Values estimated by a neural network (not first-principles results).

(1 1 0)-oriented TiSi<sub>7</sub> surface [Im-3m]
functional: ML-RPBE
C adsorption energy (RPBE): 2.29 eV

(1 1 1)-oriented CuNi<sub>3</sub>Dy<sub>3</sub> surface [Pmma]
functional: ML-RPBE
S adsorption energy (RPBE): -2.84 eV

NbLi2Te3 [C2/m], (20-1) surface
functional: ML-RPBE
O adsorption energy (RPBE): 0.24 eV

(10-12)-oriented OsRe<sub>3</sub>Zr<sub>2</sub> surface [P6<sub>3</sub>/mmc]
functional: an ML model of the study of adsorption in HSE06 (starting from r²SCAN's structures)
oxygen adsorption energy calculated with the HSE06 hybrid functional: -2.26 eV

KIrPtCuAs [Imm2], (001) surface
functional: ML-DFT (r2SCAN)
r²SCAN ΔE<sub>ads</sub>(H): -0.04 eV

UPtIn [P-62m], (10-10) surface
functional: ML-RPBE
N adsorption energy (RPBE): -1.57 eV

(0 1 0)-oriented MgCuGe<sub>3</sub>N<sub>5</sub> surface [Cc]
functional: ML-DFT (r2SCAN)
*NH<sub>3</sub> adsorption energy ΔE from r2SCAN: -1.52 eV

(1 0 0)-oriented SnAuY surface [F-43m]
functional: an ML model of the study of adsorption in HSE06+D4 (starting from r²SCAN+rVV10's structures)
sulfur adsorption energy E<sub>ads</sub> at the HSE06-D4 level: -1.92 eV

(1 1 0)-oriented Ba<sub>2</sub>In<sub>3</sub>As<sub>2</sub>Au<sub>11</sub> surface [C222<sub>1</sub>]
functional: ML-RPBE
CH<sub>3</sub> adsorption energy (RPBE): 0.89 eV

(10-12)-oriented LiTe<sub>2</sub> surface [P-3m1]
functional: an ML model of the study of adsorption in HSE06+D4 (starting from r²SCAN+rVV10's structures)
E<sub>ads</sub> of CO (HSE06+D4): -0.25 eV

Y2CSe [P63/mmc], (10-10) surface
functional: ML-RPBE
N adsorption energy (RPBE): -0.84 eV

(3 1 0)-oriented Sc<sub>10</sub>S<sub>19</sub> surface [P4<sub>2</sub>/n]
functional: an ML model of the study of adsorption in HSE06+D4 (starting from r²SCAN+rVV10's structures)
sulfur adsorption energy E<sub>ads</sub> at the HSE06-D4 level: -0.39 eV